ML estimates.

Compound; Symmetry; Theory; Surface energy [J/m²]
Y₂Zn₃Si₃W₂N₁₂ (011); P1̄, no. 2; ML-r2SCAN; 1.45